A fitted model's guesses for materials that may not exist (not first-principles results):

ordered LiTlSe0.5S1.5 (C2, monoclinic); ML-r²SCAN; hole mass: 0.9 m_e
PaO4B (Amm2, orthorhombic); ML-r2SCAN+rVV10; hole mass: 1.6 m_e
Ca2BeH6 (P-3m1); ML-r²SCAN; hole mass: 0.5 m_e
RuMgCl6 (R-3, rhombohedral); ML-r²SCAN; hole mass: 6 m_e